The (30-32) facet of SiY2Ga6 (space group #191) was studied in ML-r2SCAN, where its workfunction equals 4.13 eV.
Within ML-r2SCAN, the (114) facet of Rh3In (space group #139) is found to have a workfunction of 4.75 eV.
The (001) surface of Sc5MgAl6 (space group Immm) was studied in ML-r2SCAN, where its workfunction equals 3.83 eV.
Within ML-r2SCAN, the (10-1) facet of Th4B2Se4O (space group #12) is found to have a workfunction of 3.28 eV.